Approximate values: calculated results with some random noise added.

Using approximate r²SCAN+rVV10 with HSE06 band edges, we find that the CBO (GaS − In$_{2}$Se$_{3}$-oct) for GaS on In2Se3-oct is 1.85 eV.
The approximate r2SCAN meta-GGA result for the energy to move the dopant from the germanium interior to the Si$_{0.5}$Ge$_{0.5}$ interior of interstitial O at the Si$_{0.5}$Ge$_{0.5}$/Ge(001) interface (sheet concentration of 1.55×10¹⁴ atoms/cm²) (remark: the alloy is an ordered stand-in) is about -1.7 eV.
Note that the approximate r2SCAN meta-GGA trap level E$_{t}$ − E$_{v}$ (+6/+4) for C on O's site next to Si on Hf's site in HfO2 (Pca21) (remark: the host may rearrange around C_O–Si_Hf(+6); C_O–Si_Hf(+6) may not be converged) is about 1.06 eV.
Checked the approximate HSE06 hybrid DFT maximum saddle-point energy of jumps in which the solute moves for silicon-vacancy-assisted migration of silicon-site aluminum in 3C-SiC (F$\bar{4}$3m, q=-1) (remark: The program warned of excitonic_instability at the lowest form or on the highest hop, so an electronic state may not be the lowest; At the highest saddle the closed shell isn't the lowest electronic state; If the spin changes on the way, to 2 unpaired electrons, the barrier in r2SCAN could be as low as 4.79 eV; If the spin changes on the way, to 2 unpaired electrons, the barrier in HSE06 could be as low as 5.42 eV) and got about 5.20 eV.
For reference, the approximate HSE06 hybrid DFT binding energy for neutral pair from neutral constituents (positive means attraction) for the F$_{i}$-Zr$_{Hf}$ associate in monoclinic HfO$_{2}$ (remark: the host may rearrange around Zr_Hf–F_i(0); Zr_Hf–F_i can rearrange into a lower defect; the host may rearrange around F_i(0); F_i can rearrange into a lower defect) is -0.60 eV.
The approximate PBE0 prediction for the trap level E$_{t}$ − E$_{v}$ (-1/-2) of Ge on Al's site next to Ti on Al's site in alpha-Al2O3 (R-3c) is about 6.91 eV.
The approximate r²SCAN+rVV10 with HSE06 band edges number for the CBO (Sb$_{2}$Te$_{2}$Se − PtS$_{2}$) of monolayer Sb$_{2}$Te$_{2}$Se stacked on monolayer PtS$_{2}$ is -0.60 eV.
The approximate r²SCAN+rVV10 prediction for the unrelaxed work of separation W$_{sep}$ of 1L-HfSe$_{2}$/VSe$_{2}$ is about 0.18 J/m².
In the approximate HSE06 hybrid DFT description of Si on C's site next to interstitial O in 4H-SiC (P63mc), the metastable trap depth E$_{c}$ − E$_{t}$ (+1/0) is about 2.4 eV.
Going by approximate HSE06 hybrid DFT, the segregation energy from bulk Si$_{0.75}$Ge$_{0.25}$ for Cu as an interstitial at the interface of Si on Si0.75Ge0.25(001) (1.66×10¹⁴ per cm²) (remark: the alloy is an ordered stand-in) should be 0.0 eV.
Note that the approximate HSE06 hybrid DFT trap level E$_{t}$ − E$_{v}$ (+2/+1) for the F$_{i}$-Cl$_{C}$ associate in 4H-SiC is 2.0 eV.
The approximate r2SCAN meta-GGA number for the E$_{rel}$ (lowest found at r = 3.97 Å, q = 0, zero at the nearest pair) of the Si$_{B}$-Si$_{As}$ associate in c-BAs is 0.3 eV.
The binding energy for neutral pair from neutral constituents (positive means attraction) obtained with approximate HSE06 hybrid DFT for the N$_{O}$-Al$_{Hf}$ associate in polar orthorhombic HfO$_{2}$ (Pca2$_{1}$) is 1.0 eV.
Method: approximate r2SCAN meta-GGA; property: formation energy of a vacancy; structure: gold-vacancy-assisted migration of gold-site titanium in fcc Au (Fm$\bar{3}$m); value: about 0.08 eV.
Modelling the gallium dopant occupying germanium site 3 in atomic plane 1, surrounded by 1 Ti, 2 Ge and 1 Si atoms, in sample 2 of the interface between Si$_{0.5}$Ge$_{0.5}$ and amorphous Ti$_{0.33}$(Si,Ge)0.67 with approximate HSE06 + spin-orbit coupling, one finds that the energy of segregation from the bulk is -0.2 eV.
For Rb$_{2}$CaH$_{4}$ (001) on InGaSb$_{2}$ (001) [zincblende (100)], the CBO (Rb$_{2}$CaH$_{4}$ − InGaSb$_{2}$) at the approximate r²SCAN+rVV10 with HSE06 band edges level of theory is about 2.11 eV.
Based on approximate r²SCAN+rVV10 with HSE06 band edges, the n-type barrier height for 1L-α-In$_{2}$Se$_{3}$ (tetrahedral In down)/Pd (100) (remark: the sheet didn't stay whole; this method failed a lab check: a barrier's change between two contacts, against spectra) is estimated at 0.61 eV.
The approximate r2SCAN meta-GGA data give the 3D migration energy E$_{m}$ (upper bound) for Mo migration by the interstitial mechanism in AlN (P63mc, wurtzite, charge +2, unpaired electrons: 2) as 2.82 eV.
